formula, space group, system, method, remark, result
GaAlN2, P3m1, Mg on Ga's site, ML-hybrid DFT (HSE06), further charges may be stable, acceptor ionization energy (-/0) 0.47 eV
SbB2O3F3, P-3m1, -, ML-hybrid DFT (HSE06), -, high-frequency dielectric constant ε_∞ 2.77
gadolinium molybdenum oxide Gd2MoO6, P212121, "neutral O-site vacancy, oxygen-rich environment", ML-DFT (r2SCAN), -, formation energy 4.50 eV
NbMoSn2 intermetallic, I4/mmm, (112) face, ML-RPBE, -, DFT (RPBE) adsorption energy for C* 2.06 eV
P4/mbm Hf3Ge2(110) on R-3c CaCO3(10-14), -, -, ML-r2SCAN+rVV10, this method failed a lab check, W_sep 1.36 J m⁻²
a-Si0.87Ti0.09Ta0.04O2.02, -, -, ML-DFT (r2SCAN), a learned potential made the glass, ΔE_f -2.94 eV/atom
yttrium rhodium phosphide YRh6P4, P-6, (0001) face, ML-DFT (r2SCAN), -, work function Φ 4.07 eV
lanthanum gold tin telluride LaAuSnTe3, P21/m, -, ML-hybrid DFT (HSE06), -, predicted E_g 0.91 eV
C3H9ClOPdS, P21/c, -, ML-r2SCAN+rVV10, -, modulus of elasticity in shear 5.8 GPa
hafnium titanium oxide HfTiO4, P2/c, "O-site S, growth conditions most conducive to defect formation", ML-r2SCAN with HSE06 band edges, further charges may be stable, formation energy ΔE_f with the Fermi level at the center of the bandgap 2.19 eV
lanthanum gadolinium nitride LaGdN2, R-3m, -, ML-r2SCAN+rVV10, -, modulus of elasticity in shear 90 GPa
Ac2LaCBr5, P-1, -, ML-G0W0 with spin-orbit coupling, -, predicted E_g 2.60 eV
scheelite-structured HfGeO4 (112) covered by Re (0001), -, -, ML-r2SCAN+rVV10 with HSE06 band edges, -, n-type Schottky barrier height 2.69 eV
Ta6VRh intermetallic, I4/mmm, -, ML-DFT (r2SCAN), -, bulk modulus K 213 GPa
iron thallium fluoride FeTlF6, R-3, calculated at 300 K, ML-DFT (r2SCAN), -, lattice thermal conductivity κ_pure of isotopically pure material 3.3 W/mK
"crystalline Hf3Ti/amorphous ZrO2 gate stack, with 7 interfacial O atoms per nm²", -, -, ML-DFT (r2SCAN), a learned potential made the glass, work of separation W_sep without relaxation 3.35 J m⁻²
Ti4Cu3Bi4Sn4 intermetallic, I4/mmm, (001) face, ML-DFT (r2SCAN), -, surface energy per unit area 0.34 J m⁻²
Cr, Im-3m, dilute Au impurity, ML-DFT (r2SCAN), -, heat of solution with respect to the pure elemental solute 1.01 eV
Ba2RhAu intermetallic, R3m, -, ML-r2SCAN+rVV10, -, Drude plasma frequency 1.75 eV
RuTe2 (110)/CuSbS2 (001) interface, -, -, ML-r2SCAN+rVV10 with HSE06 band edges, -, valence band offset ΔE_v (positive if lower in CuSbS2) -0.04 eV
amorphous Al33Si30B20Zr17 oxide, -, -, ML-DFT (r2SCAN), a learned potential made the glass, dielectric constant κ (static) 7.19
silver gold antimonide Ag3Au2Sb, P4/mmm, (001) face, ML-r2SCAN+rVV10, -, surface energy per unit area 0.83 J m⁻²
Ta on α-Ga2O3(11-20), -, -, ML-r2SCAN with HSE06 band edges, this method failed a lab check, n-type Schottky barrier height 0.30 eV
NaSc6Ga4 intermetallic, P-6m2, -, ML-DFT (r2SCAN), -, predicted E_g 0.00 eV